Estimates for ideal, clean interfaces

estimated r²SCAN+rVV10 gives Pnma LaAsTe(001) on P4/nmm CaHI(001) a work of separation of 0.34 J/m2.
estimated r²SCAN+rVV10 predicts that Pm-3n V3Si(111) on Fm-3m CoSi2(111) has a work of separation of 5.04 J/m2.
estimated r²SCAN+rVV10 gives Pm-3m ZrIr3(100) on I-42m Cu2CdGeSe4(001) (remark: this method failed a lab check: work of separation) a work of separation of 2.6 J/m2.
estimated r²SCAN+rVV10 gives P42/mnm IrO2(101) on P-6m2 WC(10-10) a work of separation of 3.13 J/m2.